Estimated by a model fitted to DFT

Sn(100) on MgSiN2(100) (β-NaFeO2 structure) | surrogate r²SCAN+rVV10 (remark: this method failed its lab check) | work of separation: 1.23 J/m²